Predictions of a model fitted to DFT

ML-r2SCAN+rVV10 predicts that glassy Zr/Si-doped Ta2O5 (17 cation % Zr and 4 cation % Si) (remark: a learned potential made the glass) has an E of 95 GPa. ML-r2SCAN+rVV10 gives glassy Na-doped Lu2O3 (17 cation % Na) (remark: a learned potential made the glass) an E of 103 GPa. ML-r2SCAN+rVV10 predicts that amorphous Hf89Ta11 oxide (remark: a learned potential made the glass) has an E of 146 GPa. ML-r2SCAN+rVV10 gives amorphous In59Zn32Sn5Zr4 oxide (remark: a learned potential made the glass) an E of 107 GPa. ML-DFT (r2SCAN) predicts that amorphous Ta76Cu24 (remark: a learned potential made the glass; the modulus is about 15% above a fully relaxed glass's) has an E of 132 GPa. ML-r2SCAN+rVV10 predicts that glassy IWO (W:In = 50:50) (remark: a learned potential made the glass) has an E of 60 GPa. ML-r2SCAN+rVV10 gives glassy Sn-Zn-Mg-O (cation ratio Sn:Zn:Mg = 48:27:25) (remark: a learned potential made the glass) an E of 123 GPa. ML-r2SCAN+rVV10 gives glassy Si-La-P-O (cation ratio Si:La:P = 40:40:20) (remark: a learned potential made the glass) an E of 67 GPa. ML-r2SCAN+rVV10 predicts that glassy Zr-Ga-Al-O (cation ratio Zr:Ga:Al = 38:31:31) (remark: a learned potential made the glass) has an E of 133 GPa. ML-r2SCAN+rVV10 predicts that glassy Hf-Y-Al-O (cation ratio Hf:Y:Al = 41:30:29) (remark: a learned potential made the glass) has an E of 137 GPa. ML-r2SCAN+rVV10 predicts that glassy Si-Ge-Bi-O (cation ratio Si:Ge:Bi = 73:16:11) (remark: a learned potential made the glass) has an E of 57 GPa. ML-r2SCAN+rVV10 gives glassy Te-Y-Ti-O (cation ratio Te:Y:Ti = 53:35:12) (remark: a learned potential made the glass) an E of 62 GPa. ML-DFT (r2SCAN) gives melt-quenched amorphous gold-nickel-boron (42 at.% Au, 40 at.% Ni and 18 at.% B) (remark: a learned potential made the glass; the modulus is about 15% above a fully relaxed glass's) an E of 81 GPa. ML-r2SCAN+rVV10 gives glassy Zn-Ge-In-Ga-O (cation ratio Zn:Ge:In:Ga = 61:18:15:6) (remark: a learned potential made the glass) an E of 91 GPa. ML-r2SCAN+rVV10 predicts that glassy titanium-silicon-nitrogen-hydrogen (5 at.% Ti, 48 at.% Si, 30 at.% N and 17 at.% H, density 2.537 g/cm³) (remark: a learned potential made the glass) has an E of 146 GPa. ML-r2SCAN+rVV10 gives glassy yttrium-tellurium-sulfur (32 at.% Y, 24 at.% Te and 44 at.% S) (remark: a learned potential made the glass) an E of 43.1 GPa. ML-r2SCAN+rVV10 gives glassy Hf26.8Y13.8O29.7N29.7 (remark: a learned potential made the glass) an E of 138 GPa. ML-r2SCAN+rVV10 gives amorphous Si65Mg23B12 oxynitride with 50% N (remark: a learned potential made the glass) an E of 144 GPa. ML-r2SCAN+rVV10 predicts that glassy gallium-arsenic-selenium (23 at.% Ga, 31 at.% As and 46 at.% Se) (remark: a learned potential made the glass) has an E of 28.9 GPa. ML-r2SCAN+rVV10 predicts that amorphous Al70Ga30 oxide (remark: a learned potential made the glass) has an E of 147 GPa. ML-r2SCAN+rVV10 predicts that glassy Si-La-B-O (cation ratio Si:La:B = 46:33:21) (remark: a learned potential made the glass) has an E of 66 GPa. ML-r2SCAN+rVV10 predicts that amorphous Si23C28H30N19 at 2.895 g/cm³ (remark: a learned potential made the glass) has an E of 286 GPa. ML-r2SCAN+rVV10 predicts that glassy Si/Ca-doped HfO2 (8 cation % Si and 6 cation % Ca) (remark: a learned potential made the glass) has an E of 138 GPa. ML-DFT (r2SCAN) gives melt-quenched amorphous cobalt-nickel-niobium-boron (39 at.% Co, 35 at.% Ni, 11 at.% Nb and 15 at.% B) (remark: a learned potential made the glass; the modulus is about 15% above a fully relaxed glass's) an E of 154 GPa. ML-r2SCAN+rVV10 predicts that glassy Si23.6Al8Nb5.2Mg3.2O28.8N31.2 (remark: a learned potential made the glass) has an E of 162 GPa. ML-r2SCAN+rVV10 predicts that glassy Ba31.4P12.2O45.1N11.3 (remark: a learned potential made the glass) has an E of 42.8 GPa. ML-r2SCAN+rVV10 gives glassy Ta-Sc-La-O (cation ratio Ta:Sc:La = 46:44:10) (remark: a learned potential made the glass) an E of 111 GPa. ML-r2SCAN+rVV10 gives glassy aluminum-antimony-selenium (16 at.% Al, 12 at.% Sb and 72 at.% Se) (remark: a learned potential made the glass) an E of 20.7 GPa. ML-r2SCAN+rVV10 gives amorphous B56Ni27O17 at 2.063 g/cm³ (remark: a learned potential made the glass) an E of 151 GPa. ML-r2SCAN+rVV10 gives glassy Ti-Bi-Zr-O (cation ratio Ti:Bi:Zr = 54:30:16) (remark: a learned potential made the glass) an E of 95 GPa. ML-r2SCAN+rVV10 predicts that glassy lanthanum-arsenic-sulfur (42 at.% La, 28 at.% As and 30 at.% S) (remark: a learned potential made the glass) has an E of 52.5 GPa. ML-r2SCAN+rVV10 gives glassy Si-Y-Al-O (cation ratio Si:Y:Al = 75:23:2) (remark: a learned potential made the glass) an E of 74 GPa.